Machine-learning estimates, not calculations

With ML-estimated r²SCAN+rVV10, we obtain for a TbZn (100)/AlF$_{3}$ (01-12) stack (remark: this method failed a lab check: work of separation) a work of separation of 1.56 J/m^2.
Calculations on a LiPb (01-12)/SiSe$_{2}$ (010) stack with ML-estimated r²SCAN+rVV10 (remark: this method failed a lab check: work of separation) yield a work of separation of 0.31 J/m^2.
Calculations on Cmcm Zr3AlN(021) on P-3m1 Rb2PtC2(10-10) with ML-estimated r²SCAN+rVV10 (remark: this method failed a lab check: work of separation) yield a work of separation of 0.94 J/m^2.
With ML-estimated r²SCAN+rVV10, we obtain for a TiTe$_{2}$ (0001)/ZnSiN$_{2}$ (100) stack (remark: this method failed a lab check: work of separation) a work of separation of 0.5 J/m^2.
Calculations on a MoP (10-10)/PbF$_{4}$ (001) stack with ML-estimated r²SCAN+rVV10 (remark: this method failed a lab check: work of separation) yield a work of separation of 1.85 J/m^2.
Calculations on MgTiO$_{3}$ (10−14) (ilmenite structure) covered by Y (0001) with ML-estimated r²SCAN+rVV10 (remark: this method failed a lab check: a work of adhesion's change between two substrates) yield a work of separation of 1.93 J/m^2.
With ML-estimated r²SCAN+rVV10, we obtain for a Rb$_{2}$S (110)/NdPdBi (110) stack a work of separation of 0.71 J/m^2.
Calculations on Ge₂ON₂(100) [Cmc2₁]/LaCrO₃(100) [Pnma] with ML-estimated r²SCAN+rVV10 yield a work of separation of 3.18 J/m^2.
Calculations on a Ta$_{2}$GaC (0001)/SrCaSn (100) stack with ML-estimated r²SCAN+rVV10 (remark: this method failed a lab check: work of separation) yield a work of separation of 1.71 J/m^2.
With ML-estimated r²SCAN+rVV10, we obtain for I-43d Cu15Si4(100) on P213 CoSi(100) a work of separation of 2.92 J/m^2.
Calculations on a Cu (110)/LiAlSi (110) stack with ML-estimated r²SCAN+rVV10 (remark: this method failed a lab check: work of separation) yield a work of separation of 2.69 J/m^2.
Calculations on a LaMg$_{2}$ (111)/Rh (100) stack with ML-estimated r²SCAN+rVV10 yield a work of separation of 4.23 J/m^2.
With ML-estimated r²SCAN+rVV10, we obtain for Pnma LaYO3(100) on C2/m BaBiO3(111) a work of separation of 1.61 J/m^2.
Calculations on a NbRh$_{3}$ (111)/trigonal SiO$_{2}$ (10-10) stack with ML-estimated r²SCAN+rVV10 (remark: this method failed a lab check: work of separation) yield a work of separation of 3.12 J/m^2.
With ML-estimated r²SCAN+rVV10, we obtain for a TaO$_{2}$ (110)/Li (100) stack a work of separation of 1.86 J/m^2.
With ML-estimated r²SCAN+rVV10, we obtain for a WB (112)/LuMg (110) stack a work of separation of 3.42 J/m^2.
With ML-estimated r²SCAN+rVV10, we obtain for a HfSiS (001)/K$_{2}$SnCl$_{6}$ (100) stack (remark: this method failed a lab check: work of separation) a work of separation of 0.21 J/m^2.
Calculations on a Ti (0001)/LaPd$_{3}$ (100) stack with ML-estimated r²SCAN+rVV10 yield a work of separation of 4.63 J/m^2.
With ML-estimated r²SCAN+rVV10, we obtain for a SnO$_{2}$ (100)/Ba$_{2}$SnO$_{4}$ (001) stack a work of separation of 0.59 J/m^2.
Calculations on a β-Co (100)/ZrRu (100) stack with ML-estimated r²SCAN+rVV10 yield a work of separation of 4.26 J/m^2.
Calculations on a CoAl$_{2}$O$_{4}$ (100)/cubic CdS (100) stack with ML-estimated r²SCAN+rVV10 yield a work of separation of 2.07 J/m^2.
With ML-estimated r²SCAN+rVV10, we obtain for a HoMg (100)/TaN (10-11) [P-62m] stack a work of separation of 3.26 J/m^2.
With ML-estimated r²SCAN+rVV10, we obtain for Zr-terminated Zr$_{2}$SnC (0001) (211 MAX structure) covered by Mg (0001) (remark: this method has passed no lab check, and failed one on pairs that react) a work of separation of 2.4 J/m^2.
With ML-estimated r²SCAN+rVV10, we obtain for P63/mmc TaS2(0001) on P63/mmc TiSe(10-10) a work of separation of 0.4 J/m^2.
With ML-estimated r²SCAN+rVV10, we obtain for TiSi$_{2}$ (010) (C49 structure) covered by Be (0001) (remark: this method has passed no lab check, and failed one on pairs that react) a work of separation of 2.63 J/m^2.
With ML-estimated r²SCAN+rVV10, we obtain for CoSi$_{2}$ (110) (fluorite structure) covered by Sr (111) (remark: this method has passed no lab check, and failed one on pairs that react) a work of separation of 2.11 J/m^2.
With ML-estimated r²SCAN+rVV10, we obtain for a HfW$_{2}$ (111)/NdSb (100) stack a work of separation of 2.68 J/m^2.
Calculations on HfO$_{2}$ (001) (tetragonal zirconia structure) covered by Mg (0001) with ML-estimated r²SCAN+rVV10 (remark: this method failed a lab check: a work of adhesion's change between two substrates) yield a work of separation of 0.88 J/m^2.
With ML-estimated r²SCAN+rVV10, we obtain for a cubic La$_{2}$O$_{3}$ (110)/ZrOS (110) stack a work of separation of 2.01 J/m^2.
Calculations on a Ni$_{2}$Si (001)/Ga$_{4}$GeO$_{8}$ (20-1) stack with ML-estimated r²SCAN+rVV10 (remark: this method failed a lab check: work of separation) yield a work of separation of 0.87 J/m^2.
With ML-estimated r²SCAN+rVV10, we obtain for a HoHg (100)/Cu$_{3}$Sn (100) stack a work of separation of 2.57 J/m^2.
With ML-estimated r²SCAN+rVV10, we obtain for an Ir$_{3}$Si (110)/Pd (111) stack a work of separation of 4.47 J/m^2.